These calculated values have been blurred a little, so none is exact.

For As in place of P at the interface of In0.5Al0.5P on In0.5Ga0.5P(001) (0.78×10¹⁴ per cm²), we find the approximate r2SCAN meta-GGA E(solute at interface) − E(solute in bulk In₀.₅Al₀.₅P) to be -0.1 eV.
Applied to Al replacing Ge or Si at the interface between Si₀.₇₅Ge₀.₂₅ and the Si(110) substrate (1.19×10¹⁴ cm⁻²) (remark: the alloy is an ordered stand-in), approximate r2SCAN meta-GGA gives the E(solute at interface) − E(solute in bulk Si₀.₇₅Ge₀.₂₅) as about 0.06 eV.
The E(solute at interface) − E(solute in bulk GaAs) that approximate HSE06 hybrid DFT assigns to the Al₀.₂₅Ga₀.₇₅As/GaAs(001) heterostructure with an interfacial As atom replaced by C (1.56×10¹⁴ cm⁻²) is about -0.06 eV.
According to approximate HSE06 hybrid DFT, the E(solute at interface) − E(solute in bulk Al₀.₂₅Ga₀.₇₅N) for the Al₀.₂₅Ga₀.₇₅N/GaN(0001) heterostructure with an interfacial N atom replaced by S (2.85×10¹⁴ cm⁻²) equals -0.03 eV.
The segregation energy from bulk Si for Tl replacing Ge or Si at the interface between Ge and the Si(001) substrate (1.69×10¹⁴ cm⁻²), according to approximate HSE06 hybrid DFT, is about -0.55 eV.
For Te_Ge or Te_Si at the interface between Si and the Si₀.₇₅Ge₀.₂₅(001) substrate (1.66×10¹⁴ cm⁻²) (remark: the alloy is an ordered stand-in), approximate r2SCAN meta-GGA gives the E(solute at interface) − E(solute in bulk Si₀.₇₅Ge₀.₂₅) as -0.11 eV.
System: Sn in place of Ge or Si at the interface of Ge on Si(001) (0.84×10¹⁴ per cm²); functional: approximate r2SCAN meta-GGA; segregation energy from bulk Ge: 0.01 eV.
This section concerns Bi replacing Ge or Si at the interface between Si₀.₅Ge₀.₅ and the Si(111) substrate (1.95×10¹⁴ cm⁻²) (remark: the alloy is an ordered stand-in), whose E(solute at interface) − E(solute in bulk Si₀.₅Ge₀.₅) in approximate r2SCAN meta-GGA is -0.05 eV.
